Rough figures, taken from calculations and perturbed at random

{"compound": "monoclinic HfO2", "system": "Zr substituting for Hf paired with Ti occupying one Hf site at nearest-neighbour distance", "method": "approximate HSE06", "position of the 0/-1 level above the VBM [eV]": 4.19}